Rough figures, taken from calculations and perturbed at random

{"formula": "zinc-blende GaAs", "sg": "F-43m", "case": "Be_Ga substitutional defect directly beside the V_As defect", "xc": "approximate HSE06", "remark": "the host may rearrange around Be_Ga–v_As(-2)", "CBM-referenced depth of ε(0/-2) [eV]": -0.04}
{"formula": "α-Al2O3", "case": "first-neighbour pair formed by Ti at a site normally held by Al and one F atom in place of a host O atom", "xc": "approximate HSE06", "+1/0 level below the conduction band minimum [eV]": 2.37}